Machine-learning estimates, not calculations

## film of In(001) [I4/mmm] on LiGa(110) [Fd-3m]
estimated r2SCAN+rVV10 results
separation work: 1.17 J/m2

## film of AlN(10-10) [P6_3mc] on GdNbO4(110) [C2/c]
estimated r2SCAN+rVV10 results
separation work: 1.93 J/m2

## film of TiGa3(001) [I4/mmm] on HfSi(210) [Pnma]
estimated r2SCAN+rVV10 results
separation work: 3.03 J/m2

## film of InBi(001) [P4/nmm] on LiZn(100) [Fd-3m]
estimated r2SCAN+rVV10 results
separation work: 0.93 J/m2